These calculated values have been blurred a little, so none is exact.

Note that the approximate r²SCAN+rVV10 with HSE06 band edges conduction-band edge of In2Se3-oct above that of TeO2 for an In2Se3-oct/TeO2 heterobilayer is about -2.8 eV.
The approximate r²SCAN with HSE06 band edges data give the n-type SBH for a ScSi/Si(111) Schottky junction, with S segregation (remark: this method failed its lab check) as 0.19 eV.
The value we adopt for the approximate dielectric-dependent hybrid + SOC valence-band edge of β-Ga2O3 above that of β-Al1.25Ga0.75O3 of the junction between β-Ga2O3 and β-(Al0.625Ga0.375)2O3 on β-Al0.5Ga1.5O3(001) (remark: this method failed a lab check: barrier for holes) is about 0.2 eV.
Note that the approximate DFT-r2SCAN migration energy along [0 1 0] for P_i diffusion in θ-aluminum oxide (C2/m, monoclinic, net charge +5) (remark: r2SCAN's barrier changed by +0.41 eV from the smaller supercell to the larger, so it may not be converged in the cell's size; In r2SCAN a form with the displaced host atom further from the guest, or the host further rearranged, lies up to 0.6 eV below the lowest compact form) is about 3.1 eV.
In this work, the activation barrier for 3D migration (upper bound) for N_i diffusion in rhombohedral yttrium oxyfluoride (R-3m, rhombohedral, triply negative) (remark: In r2SCAN a form with the displaced host atom further from the guest, or the host further rearranged, lies up to 0.5 eV below the lowest compact form; In r2SCAN the search met a form with two or more host atoms on other elements' sites, 1.3 eV under the path's top) at the approximate DFT-r2SCAN level is about 2.74 eV.
